Estimated by a model fitted to DFT

ML-predicted r2SCAN gives In_Hf bound to a nearest-neighbour Hf vacancy [-5] in polar orthorhombic HfO2 a kinetic barrier to long-range diffusion of 2.37 eV.
ML-predicted r2SCAN gives the Pd interstitial [+2] in LiTaO3 (rhombohedral) a migration enthalpy of 1.92 eV.
ML-r2SCAN gives vacancy-assisted Zn on Zr sites (with V_Zr) with charge -6 in ZrO2 (space group P21/c) (monoclinic) a migration barrier of 2.08 eV.
surrogate r2SCAN gives mobile interstitial Cu carrying total charge 0 in hafnon, HfSiO4 a migration barrier of 0.18 eV.
ML-estimated r2SCAN gives Te migration by the interstitial mechanism in MgO (space group Fm-3m) (rock-salt, charge 0) a rate-limiting migration barrier of 0.79 eV.
ML-predicted r2SCAN gives the +2 state of Ge interstitial in Al2O3 (space group R-3c) (corundum) a migration energy of 2.51 eV.
surrogate r2SCAN gives F_As–V_As pair in charge state +3 in InGaAs2 (ordered zinc-blende) a kinetic barrier to long-range diffusion of 2.25 eV.
ML-estimated r2SCAN gives P atom at an interstitial site [0] in β-Si3N4 an energy barrier for diffusion (excluding formation) of 0.59 eV.
estimated r2SCAN gives N on the Si site paired with a Si vacancy in the +3 charge state in SiC (4H) a hopping barrier for long-range diffusion of 6.21 eV.
estimated r2SCAN predicts that Co_i(+1) in BN (space group P63/mmc) (hexagonal) has a migration energy of 0.19 eV.
ML-predicted r2SCAN gives the K_Ru-V_Ru pair in Ru (space group P63/mmc) (hcp) an activation energy for migration of 2.59 eV.
surrogate r2SCAN gives Pt interstitial [0] in ZnSe (zinc-blende) a migration barrier of 0.71 eV.
ML-estimated HSE06 predicts that Te on interstitial sites in the 0 charge state in zinc-blende ZnS has a long-range migration barrier of 0.9 eV.
ML-predicted r2SCAN predicts that Pd_int [+3] in rutile TiO2 has a hopping barrier for long-range diffusion of 1.22 eV.
ML-predicted r2SCAN predicts that Ru migration by the interstitial mechanism in ZnO (space group P63mc) (wurtzite, charge +4) has a migration barrier of 1.49 eV.
estimated r2SCAN predicts that vacancy-mediated S_O (V_O partner) with charge +2 in bixbyite Y2O3 has a migration enthalpy of 1.88 eV.